Predictions of a model fitted to DFT.

When the (100) surface of Bi2SiO5 in Cmc21 (from the bulk band edges) is calculated with ML-DFT-HSE06, the VBM depth below vacuum is 7.50 eV.

We ran ML-DFT-HSE06 on Mg on Cu's site in LaBiCu2O2Se2 in P4mm (remark: further charges may be stable) and found that its (0/+1) CTL above the VBM is 1.02 eV.

When the (01-2) surface of Na3La4AuN4 in P1 is calculated with an ML model of the study of adsorption in HSE06+D4 (starting from r²SCAN's structures), the HSE06-D4 adsorption energy of NH$_3$ is -0.90 eV.

We ran ML-RPBE on the (110) surface plane of MnMo$_4$S$_8$ in F-43m, #216 and found that its CH$_3$ adsorption energy using the revised PBE functional of Hammer, Hansen and Nørskov is 0.83 eV.

When AgMgSc$_2$ in P-6, #174 is calculated with ML-r²SCAN+rVV10, the shear modulus is 27.2 GPa.

We ran ML-DFT-r2SCAN on the (013) surface plane of AlCa$_3$P$_3$ in Pnma, #62 and found that its VBM depth below vacuum is 3.47 eV.

We ran ML-DFT-r2SCAN on O$_3$SSn$_2$ in I4/m, #87 (calculated at 300 K) and found that its isotope-pure lattice thermal conductivity (LTC) is 5.9 W/(m·K).

When ZrO$_2$ with a La$_3$Ta metal gate is calculated with ML-DFT-r2SCAN (remark: a learned potential made the glass), the rigid work of separation is 3.74 J/m².